# Properties predicted by machine learning for materials that may not exist (not first-principles results)

According to ML-r2SCAN meta-GGA, Ce₃Ga₄Te₄ in No. 71 has an ε_2^inter(1 eV) of 16.2.
At the ML-r2SCAN meta-GGA level, BaCu4P2 in R-3m shows an ε_2^inter(1 eV) of 5.16.
At the ML-r2SCAN meta-GGA level, Ba2NiAu6Ge in R-3m shows an ε_2^inter(1 eV) of 24.3.
According to ML-r2SCAN+rVV10, In₄Bi₅ in No. 12 has an ε_2^inter(1 eV) of 67.